Machine-learning estimates, not calculations

We ran surrogate HSE06 on the Li interstitial paired with Br at a site normally held by Si at nearest-neighbour distance in diamond cubic Si (Fd-3m) and found that its E_B (neutral) is 0.82 eV.
When the Mg_Ga-V_Ga pair in hexagonal GaN is calculated with surrogate HSE06 (remark: shallow levels aren't counted), the transition level above valence band (+1/0) is 0.59 eV.
We ran ML-estimated HSE06 on indium substituting for hafnium complexed with an interstitial vanadium atom in monoclinic HfO<sub>2</sub> (remark: shallow levels aren't counted) and found that its (-2/-1) charge transition level above the VBM is 5.06 eV.
We ran estimated HSE06 on vacancy-mediated Sr diffusion in Ga2O3 (C2/m) (β-phase, on Ga's site, paired with a vacancy of Ga, charge -4) and found that its long-range migration barrier is 2.42 eV.
When the C_Al-Mn_i complex in sapphire (Al2O3) is calculated with surrogate HSE06, the complex binding energy for total charge -1 is 4.02 eV.
When interstitial B diffusion in ZrO2 (P21/c) (monoclinic, charge +1) is calculated with ML-predicted r2SCAN, the migration barrier is 1.19 eV.
We ran ML-predicted HSE06 on a complex of magnesium at a silicon site and strontium on the silicon site in 4H-SiC (P63mc) and found that its binding energy (positive if they attract) (Mg_Si(0) + Sr_Si(+1) → Mg_Si–Sr_Si(+1)) is 0.93 eV.
We ran ML-estimated HSE06 on Na on B's site next to Si on As's site in c-BAs (remark: shallow levels aren't counted) and found that its transition level for +1/0 relative to the VBM is 0.02 eV.
When Nb at a site normally held by Si with Y on the Si sublattice as its nearest neighbour in alpha-quartz SiO2 is calculated with estimated HSE06, the binding energy (positive if they attract) (between neutral defects) is 3.96 eV.
When one Ca atom in place of a host Zr atom next to one C atom in an interstitial position in HfZrO4 (Pc) (an ordered alloy) is calculated with ML-predicted HSE06 (remark: shallow levels aren't counted), the (+2/-1) level measured from the valence band maximum is 3.44 eV.